Surrogate-model predictions

compound & theory & remark & work of separation [J/m^2] \\
\hline
cubic Ar(111)/cubic Cs2PbCl6(111) stack & estimated r2SCAN+rVV10 & - & 0.09 \\
kagome CoSn(0001)/hexagonal NbSe2(0001) stack & estimated r2SCAN+rVV10 & - & 1.57 \\
P63/mmc Pt2Si3(0001) on Fm-3m Ir(100) & estimated r2SCAN+rVV10 & - & 4.65 \\
cubic ZnS(110)/monoclinic ZnAs2(100) stack & estimated r2SCAN+rVV10 & - & 0.33 \\
α-Li3N(11-20)/cubic PbS(100) stack & estimated r2SCAN+rVV10 & - & 1.46 \\
orthorhombic HfSi(210)/AlB2-type YSi2(10-11) stack & estimated r2SCAN+rVV10 & - & 1.82 \\
Ca(001) on B-ended AlB2(0001) (aluminium diboride structure) & estimated r2SCAN+rVV10 & this method has passed no lab check, and failed one on pairs that react & 2.8 \\
Pd(111) deposited on anti-CdI2-type Ta2C(01−11) & estimated r2SCAN+rVV10 & this method has passed no lab check, and failed one on pairs that react & 4.31 \\